Properties predicted by machine learning for real and hypothetical materials (not first-principles results)

When Fe on Mg's site in Mg2TeSe (space group Cm) is calculated with ML-HSE (remark: further charges may be stable), the (+/0) thermodynamic transition level above the valence band edge is 0.5 eV.
When Te on Si's site in SrSiTeO6 (space group P312) is calculated with ML-HSE (remark: further charges may be stable), the (+/0) thermodynamic transition level above the valence band edge is 3.1 eV.